Values estimated by a neural network (not first-principles results)

crystal, symmetry, functional, maximum phonon gap [cm-1]
Ba3LaYO6, #167, ML-r²SCAN, 8